Surrogate-model predictions

Crystal & Symmetry & Case & Method & Result \\
\hline
zinc-blende indium monophosphide & - & pair made of a C dopant on a P site and Cr at an interstitial site & ML-HSE06 & binding energy (neutral pair from neutral constituents, positive = bound) 1.74 eV \\
ceria (ceric oxide) & Fm-3m, No. 225 & pair made of a Mn dopant on a Ce site and a Ni dopant on a Ce site & ML-HSE06 & binding energy (Mn_{Ce}^+2 + Ni_{Ce}^0 -> (Mn_{Ce}–Ni_{Ce})^+2, positive = bound) 0.5 eV \\
wurtzite zinc monoxide & P63mc, No. 186 & pair made of a Cl dopant on an O site and a Ti dopant on a Zn site & ML-predicted HSE06 & binding energy (Cl_{O}^+1 + Ti_{Zn}^+1 -> (Cl_{O}–Ti_{Zn})^+2, positive = bound) -0.77 eV \\
wurtzite gallium mononitride & P63mc, No. 186 & pair made of a Sr dopant on a Ga site and Li at an interstitial site & surrogate HSE06 & binding energy (Fermi level at the conduction band minimum, positive = bound) 0.66 eV \\